hexagonal SrZnNi$_{14}$Ir$_{2}$ (P$\bar{6}$m2)
functional: ML-r2SCAN
C$_{44}$: 71.7 GPa

cubic HfRu$_{4}$Sn (F$\bar{4}$3m)
functional: ML-r2SCAN
C$_{44}$: 90.3 GPa

trigonal Ba$_{2}$SrS$_{3}$ (P$\bar{3}$m1)
functional: ML-r2SCAN+rVV10
C$_{44}$: 38.0 GPa

tetragonal Ba$_{2}$V$_{2}$Ga$_{2}$Ge$_{2}$F$_{9}$ (P4/nmm)
functional: ML-r2SCAN
C$_{44}$: 23.0 GPa

orthorhombic V$_{4}$Mo$_{2}$Ga$_{3}$C$_{3}$ (Fmmm)
functional: ML-r2SCAN
C$_{44}$: 137.1 GPa

orthorhombic YAgInGa (Pmmm)
functional: ML-r2SCAN
C$_{44}$: 43.6 GPa

YDyN2 (P1)
functional: ML-r2SCAN
C$_{44}$: 117.1 GPa

Pt2MnAl (P4/mmm)
functional: ML-r2SCAN
C$_{44}$: 105.7 GPa

orthorhombic Zr$_{7}$Ta$_{3}$Al$_{7}$Ru$_{8}$N$_{7}$ (Pmmm)
functional: ML-r2SCAN
C$_{44}$: 119.3 GPa

tetragonal Mg$_{4}$PdSn$_{5}$ (P4/mmm)
functional: ML-r2SCAN
C$_{44}$: 7.9 GPa

cubic La$_{3}$Ag$_{2}$In (Im$\bar{3}$m)
functional: ML-r2SCAN
C$_{44}$: 23.0 GPa

cubic cobalt gallate (CoGa$_{2}$O$_{4}$) (Fd$\bar{3}$m)
functional: ML-r2SCAN+U
C$_{44}$: 113.7 GPa

tetragonal Sc$_{3}$In$_{4}$FeB$_{8}$O$_{24}$ (P4/mmm)
functional: ML-r2SCAN+U
C$_{44}$: 65.9 GPa

monoclinic Ba$_{4}$Sr$_{4}$ZnSnTe$_{10}$ (C2/c)
functional: ML-r2SCAN+rVV10
C$_{44}$: 24.0 GPa

tetragonal LaMgAl$_{2}$ (P4/mmm)
functional: ML-r2SCAN
C$_{44}$: 51.8 GPa

orthorhombic Ba$_{2}$CuPd$_{3}$ (Fmmm)
functional: ML-r2SCAN
C$_{44}$: 19.7 GPa

rhombohedral Mn$_{2}$Te$_{2}$Se (R$\bar{3}$m)
functional: ML-r2SCAN+rVV10
C$_{44}$: 11.7 GPa

triclinic Sr$_{4}$Nb$_{2}$O$_{9}$ (P$\bar{1}$)
functional: ML-r2SCAN
C$_{44}$: 53.5 GPa

orthorhombic Rb$_{3}$Ta$_{2}$Ti$_{4}$Nb$_{3}$B$_{2}$O$_{25}$ (P2$_{1}$2$_{1}$2$_{1}$)
functional: ML-r2SCAN
C$_{44}$: 43.8 GPa

tetragonal Li$_{2}$MoSe$_{4}$ (I$\bar{4}$2m)
functional: ML-r2SCAN+rVV10 and r2SCAN
C$_{44}$: 6.9 GPa

NiPdZnGa (F-43m)
functional: ML-r2SCAN
C$_{44}$: 86.9 GPa

YPd4Cu (C2/m)
functional: ML-r2SCAN
C$_{44}$: 53.1 GPa

monoclinic Sr$_{3}$Fe$_{2}$Ag$_{4}$ (C2/m)
functional: ML-r2SCAN
C$_{44}$: 21.9 GPa

orthorhombic Al$_{4}$H$_{12}$N$_{6}$O$_{3}$ (Cmme)
functional: ML-r2SCAN+rVV10
C$_{44}$: 13.3 GPa

Ba2Y4GaAl3 (P-4m2)
functional: ML-r2SCAN
C$_{44}$: 27.6 GPa

LaNi3PdIn (P2/m)
functional: ML-r2SCAN
C$_{44}$: 49.6 GPa

hexagonal Tm$_{3}$Sc$_{3}$Ga$_{2}$Si (P$\bar{6}$2m)
functional: ML-r2SCAN
C$_{44}$: 59.2 GPa

tetragonal BaAlSn$_{3}$ (I4mm)
functional: ML-r2SCAN
C$_{44}$: 25.3 GPa

triclinic IrIn(BO$_{3}$)$_{2}$ (P$\bar{1}$)
functional: ML-r2SCAN+U
C$_{44}$: 71.2 GPa

Mn2Ta7O18 (P-1)
functional: ML-r2SCAN
C$_{44}$: 84.5 GPa

Sc2MgPd4In (P4/mmm)
functional: ML-r2SCAN
C$_{44}$: 57.2 GPa

tetragonal barium orthostannate (Ba$_{2}$SnO$_{4}$) (I4/mmm)
functional: ML-r2SCAN+rVV10
C$_{44}$: 49.4 GPa